Machine-learning estimates, not calculations

ML-r²SCAN+rVV10 run on FeCo(110) (Pm3̄m) on a CaPtO₃(110) (Cmcm) substrate (remark: this method failed a lab check: work of separation) finished: work of separation = 3.19 J/m²
ML-r²SCAN+rVV10 run on YAg(100) (Pm3̄m) on a La₃TaO₇(001) (Cmcm) substrate (remark: this method failed a lab check: work of separation) finished: work of separation = 2.08 J/m²
ML-r²SCAN+rVV10 run on R-3m GeSb2Te4(0001) on P-3m1 MgI2(0001) finished: work of separation = 0.23 J/m²
ML-r²SCAN+rVV10 run on ZrAl₃(001) (I4/mmm) on a Gd₃BiO₃(100) (C2/m) substrate (remark: this method failed a lab check: work of separation) finished: work of separation = 1.52 J/m²
ML-r²SCAN+rVV10 run on Nb₂Se(001) (C2/m) on a Nb₃B₂(111) (P4/mbm) substrate finished: work of separation = 2.96 J/m²
ML-r²SCAN+rVV10 run on Fe₃O₄(100) (Fd3̄m) on a PbS(110) (Fm3̄m) substrate (remark: this method failed a lab check: work of separation) finished: work of separation = 0.78 J/m²
ML-r²SCAN+rVV10 run on TaTe₄(100) (P4/mcc) on a CdCl₂(0001) (R3̄m) substrate (remark: this method failed a lab check: work of separation) finished: work of separation = 0.19 J/m²
ML-r²SCAN+rVV10 run on Ti₂O(0001) (P3̄m1) on a Si₃N₄(0001) (P6₃/m) substrate (remark: this method failed a lab check: work of separation) finished: work of separation = 4.76 J/m²
ML-r²SCAN+rVV10 run on Nb(110) (Im3̄m) on a ZnSiN₂(010) (Pna2₁) substrate (remark: this method failed a lab check: work of separation) finished: work of separation = 3.05 J/m²
ML-r²SCAN+rVV10 run on Mg(101̄1) (P6₃/mmc) on a BaMg₂Bi₂(101̄1) (P3̄m1) substrate (remark: this method failed a lab check: work of separation) finished: work of separation = 0.68 J/m²
ML-r²SCAN+rVV10 run on I4/mmm MoSi2(001) on Fm-3m Li3Sb(100) (remark: this method failed a lab check: work of separation) finished: work of separation = 1.59 J/m²
ML-r²SCAN+rVV10 run on P6/mmm MgB2(10-11) on Im-3m Cs(110) finished: work of separation = 0.73 J/m²
ML-r²SCAN+rVV10 run on P63/mmc Hf3Al3C5(0001) on P63/mmc Cd(10-11) finished: work of separation = 1.95 J/m²
ML-r²SCAN+rVV10 run on Ti₃AlC(100) (Pm3̄m) on a Be(101̄1) (P6₃/mmc) substrate finished: work of separation = 3.09 J/m²
ML-r²SCAN+rVV10 run on MgSiAs₂(101) (I4̄2d) on a Cu₂ZnGeTe₄(001) (I4̄) substrate finished: work of separation = 1.09 J/m²
ML-r²SCAN+rVV10 run on K₃OI(110) (Pm3̄m) on a GaF₃(011̄2) (R3̄c) substrate finished: work of separation = 0.61 J/m²